Cr₆Ni₉Rh₇ (space group C2/m)
functional: ML-r2SCAN
bulk modulus divided by modulus of rigidity: 1.8